{"formula": "KRb2Ho3Zn3Te3Se6", "sg": "Cmcm", "xc": "ML-r2SCAN+rVV10", "maximum phonon gap [cm⁻¹]": 2}
{"formula": "Ru4Zr5Mg", "sg": "P4/mmm, tetragonal", "xc": "ML-DFT (r2SCAN)", "bare conduction-electron plasma energy Ep [eV]": 2.6}